Estimates, from a fitted model

# ML-estimated average atomic volume [Å³]; ML-estimated room-temperature thermal conductivity [W/(m K)]
NaMg2P2HO8 (P-1) | 10.36 2.37
Na2GeSe3 | 26.7 0.98
Ho3B7Re | 11.64 7.6
Sr2SiTlFO4 | 15.77 1.36
LiEuSe2O6 | 13.96 2.38
Na3H24RuCl6O12 | 11.07 1.64
Tl2CuAg3 | 19.18 44.7
Li2Sr2Ta3O10 | 12.52 2.22
H2AsSeNF10 | 13.09 0.89
monoclinic LiZrH4N3 (#14) | 9.11 2.52
Y3As11 | 22.1 3.29
TmSi2Sn2 | 22.2 26.4
O4NCl3F10 | 14.53 0.89
CaPdIn | 22.5 38.7
SrCaGeS4 | 24.5 1.44
Sr2Zn(OH)6 | 10.12 2.16
K2YbH2OF5 | 13.84 1.63
SrZr(AsO4)2 | 14.55 2.90
Ga1.8Cu0.37Se2.63 | 23.5 2.99
La5Ti2AgSe5O7 | 18.88 1.65
Rb3NbTe5Ni2O21 | 14.54 1.76
MgPH3CSe4 | 19.48 1.67
Ga23C6 | 16.45 11.2
Ga3S4 | 21.8 2.53
KWClO5 | 16.76 1.42
NiTeRh | 15.99 14.1
Rb2MgGe2O6 | 15.69 2.00
SrLiSn | 28.2 1.72
ZrNiSe2 | 19.49 2.41
Sr2ClOF | 19.64 1.87
NdTlP2O8 | 12.90 2.42
Ge8H10RuCl2O2 | 15.54 1.59